Cu2SnSe2S in Cmc21, neutral Sn vacancy, Sn-rich by ML-r²SCAN+rVV10 → E_f 2.1 eV
ReNi3O6 in Cmmm, neutral O vacancy, O-rich by ML-r2SCAN → E_f 3.7 eV
Lu3Ga2Zn2 in I4/mmm, neutral Zn vacancy, Zn-rich by ML-r2SCAN → E_f 1.3 eV
rhombohedral ordered Y4Sc4Te4.5S4.5 in #166, neutral S-site vacancy (V_{S}), S-rich by ML-r²SCAN+rVV10 → E_f 5.0 eV
triclinic Sr2Cu2Tc2O7 in #1, neutral Sr-site vacancy (V_{Sr}), Sr-rich by ML-r²SCAN+U → E_f 5.7 eV
orthorhombic Y7RuS5 in #36, neutral S-site vacancy (V_{S}), S-rich by ML-r²SCAN+rVV10 → E_f 4.8 eV
trigonal Sr2(OH)2BrCl in #156, neutral Br-site vacancy (V_{Br}), Br-rich by ML-r2SCAN → E_f 4.2 eV
cubic YRh in #221, neutral Rh-site vacancy (V_{Rh}), Rh-rich by ML-r2SCAN → E_f 1.6 eV
tetragonal Ti2NiAl in #139, neutral Ni-site vacancy (V_{Ni}), Ni-rich by ML-r2SCAN → E_f 2.0 eV
tetragonal Sc4Pd5Al in #123, neutral Sc-site vacancy (V_{Sc}), Sc-rich by ML-r2SCAN → E_f 2.0 eV
hexagonal Si6Sn5 in #194, neutral Sn-site vacancy (V_{Sn}), Sn-rich by ML-r2SCAN → E_f 2.2 eV
rhombohedral CuNbO3 in #167, neutral O-site vacancy (V_{O}), O-rich by ML-r2SCAN → E_f 4.6 eV